Estimates, from a fitted model

# ML-estimated thermal conductivity [W/(m K)]; ML-estimated enthalpy of formation ΔH_f [eV/atom]; ML-estimated incompressibility [GPa]; ML-estimated hardness [GPa]; ML-estimated modulus of rigidity [GPa]
Li0.65InAg0.35Se2: 1.29 -0.78 38 1.55 15
YH2ClS2: 1.84 -1.34 29 1.73 15
Zr0.58S0.42B: 33.7 -1.21 190 15.5 150
BaCr2GeSe6: 0.83 -0.95 42 3.53 22
SrBe2Sb2: 6.7 -0.46 54 4.10 32
MgZnSn2As4: 3.76 -0.31 58 4.15 28
AgCaBe2Al2O6Cl: 2.42 -2.84 100 5.9 39
Cd(PrTe2)2: 0.89 -1.32 43 1.87 17